## Rh₂LaBaN₂ [No. 115]
ML-r²SCAN results
permittivity at 633 nm (ε2): 8.1

## Lu₂MnS₄ [No. 12]
ML-r²SCAN results
estimated gap slope with log volume: 4.59 eV

## PtHf3Ir4 [R-3m]
ML-r²SCAN results
cohesive energy: 7.57 eV/atom

## Pnma PbCl₂(001) on I-42d CdGeAs₂(101)
ML-r2SCAN+rVV10 results
interface dipole: -0.11 eV

## Cu₈GaAl₁₂Si₃ [No. 115]
ML-r²SCAN results
transverse sound speed: 3.49 km/s

## CaCo4Si6 [I-42m]
ML-r²SCAN results
resistivity times mean free path: 28.5 ×10⁻¹⁶ Ω m²

## CaCu2Rh3 [P6/mmm]
ML-r²SCAN results
width of hyperbolic range: 0.000 eV

## Sb₆AsPO₁₂ [No. 160]
ML-r2SCAN+rVV10 results
cohesive energy: 4.38 eV/atom

## PbTa₄Sr₄Na₆O₁₈ [No. 82]
ML-r2SCAN + spin-orbit coupling results
valence spin splitting coefficient α: 0.0682 eV Å

## C₉H₁₀BrFO₂Si [No. 2]
ML-r2SCAN+rVV10 shifted to the HSE06 gap results
efficiency of an ideal solar cell 0.5 μm thick by direct absorption: 0.0 %

## TiMnMg₂N₄ [No. 10]
ML-r2SCAN shifted to the HSE06 gap results
refractive index at long wavelengths: 3.09

## Sr2LaO3 [Pnma]
ML-r²SCAN results
highest plasma frequency: 3.57 eV